Estimated by a model fitted to DFT

{"formula": "Cmc21 Sr2Nb2O7(010) on Pnma SrH2(100)", "xc": "ML-estimated r2SCAN+rVV10", "work of separation [J/m2]": 0.81}
{"formula": "RbHoSe2(0001)/rhombohedral InSe(0001) interface", "xc": "ML-estimated r2SCAN+rVV10", "work of separation [J/m2]": 0.26}
{"formula": "Pnma Nb2C(100) on Pm-3m FeRh(100)", "xc": "ML-estimated r2SCAN+rVV10", "work of separation [J/m2]": 4.15}
{"formula": "Fd-3m Pd13Te3(100) on Fm-3m CaS(100)", "xc": "ML-estimated r2SCAN+rVV10", "remark": "this method failed a lab check: work of separation", "work of separation [J/m2]": 1.26}
{"formula": "C2/m TaSb2(001) on Fm-3m LaN(100)", "xc": "ML-estimated r2SCAN+rVV10", "remark": "this method failed a lab check: work of separation", "work of separation [J/m2]": 1.98}
{"formula": "TiGa3(112)/PbBrF(001) interface", "xc": "ML-estimated r2SCAN+rVV10", "remark": "this method failed a lab check: work of separation", "work of separation [J/m2]": 0.34}
{"formula": "Ru2Si(010)/LaRh2(100) interface", "xc": "ML-estimated r2SCAN+rVV10", "work of separation [J/m2]": 3.55}
{"formula": "Ag(110)/CaZrO3(100) interface", "xc": "ML-estimated r2SCAN+rVV10", "remark": "this method failed a lab check: work of separation", "work of separation [J/m2]": 0.92}
{"formula": "Pd16S7(110)/Ir(110) interface", "xc": "ML-estimated r2SCAN+rVV10", "work of separation [J/m2]": 3.92}
{"formula": "Ca(111) on AlN(11−20) (wurtzite structure)", "xc": "ML-estimated r2SCAN+rVV10", "remark": "this method failed its lab check", "work of separation [J/m2]": 1.92}
{"formula": "Fm-3m LiI(110) on C2/m Ga2O3(100)", "xc": "ML-estimated r2SCAN+rVV10", "work of separation [J/m2]": 0.35}
{"formula": "Gd3BiO3(100)/LiBr(100) interface", "xc": "ML-estimated r2SCAN+rVV10", "work of separation [J/m2]": 0.59}
{"formula": "Ru(0001)/Nb3Pt(111) interface", "xc": "ML-estimated r2SCAN+rVV10", "work of separation [J/m2]": 5.22}
{"formula": "C2/m CuAl(10-1) on Fm-3m Au(110)", "xc": "ML-estimated r2SCAN+rVV10", "work of separation [J/m2]": 3.08}
{"formula": "PtTe2(0001)/Ti5Se4(100) interface", "xc": "ML-estimated r2SCAN+rVV10", "work of separation [J/m2]": 0.44}
{"formula": "CoPt(101)/AlInN2(110) [wurtzite (10-10)] interface", "xc": "ML-estimated r2SCAN+rVV10", "remark": "this method failed a lab check: work of separation", "work of separation [J/m2]": 1.85}
{"formula": "P63/mmc C(0001) on Pmmn Cu3Al(001)", "xc": "ML-estimated r2SCAN+rVV10", "work of separation [J/m2]": 0.42}
{"formula": "Nb3Si(110)/VTc(110) interface", "xc": "ML-estimated r2SCAN+rVV10", "work of separation [J/m2]": 5.16}
{"formula": "Hf5Si3(10-11)/Ta2B(101) interface", "xc": "ML-estimated r2SCAN+rVV10", "work of separation [J/m2]": 4.49}
{"formula": "Li2Te(111)/MgCl2(0001) interface", "xc": "ML-estimated r2SCAN+rVV10", "work of separation [J/m2]": 0.17}
{"formula": "Na3As(0001)/InP(111)B interface", "xc": "ML-estimated r2SCAN+rVV10", "work of separation [J/m2]": 1.13}
{"formula": "Fm-3m Pb(100) on P6222 TaGe2(10-10)", "xc": "ML-estimated r2SCAN+rVV10", "work of separation [J/m2]": 1.56}
{"formula": "Pm-3m SrMg(100) on Cmcm NbB(001)", "xc": "ML-estimated r2SCAN+rVV10", "work of separation [J/m2]": 2.51}
{"formula": "YB12(110)/Sr2B2O5(001) interface", "xc": "ML-estimated r2SCAN+rVV10", "remark": "this method failed a lab check: work of separation", "work of separation [J/m2]": 1.38}
{"formula": "P-3m1 Ti2O(10-10) on R-3c AlF3(01-12)", "xc": "ML-estimated r2SCAN+rVV10", "remark": "this method failed a lab check: work of separation", "work of separation [J/m2]": 1.42}
{"formula": "Cmcm LaRh(010) on Cmcm YSi(010)", "xc": "ML-estimated r2SCAN+rVV10", "work of separation [J/m2]": 2.01}
{"formula": "Fm-3m Pt(111) on R-3m Sb2Te2Se(0001)", "xc": "ML-estimated r2SCAN+rVV10", "remark": "this method failed a lab check: work of separation", "work of separation [J/m2]": 1.35}
{"formula": "TiAl3(001)/TmAu(110) interface", "xc": "ML-estimated r2SCAN+rVV10", "work of separation [J/m2]": 2.62}
{"formula": "Au(100)/PdCu3(100) interface", "xc": "ML-estimated r2SCAN+rVV10", "work of separation [J/m2]": 3.19}
{"formula": "Al(110)/Sr2NI(0001) interface", "xc": "ML-estimated r2SCAN+rVV10", "remark": "this method failed a lab check: work of separation", "work of separation [J/m2]": 0.22}
{"formula": "CuAu3(111)/Co2MnGa(110) interface", "xc": "ML-estimated r2SCAN+rVV10", "work of separation [J/m2]": 3.02}
{"formula": "ZnSe(110)/YScO3(100) interface", "xc": "ML-estimated r2SCAN+rVV10", "work of separation [J/m2]": 1.17}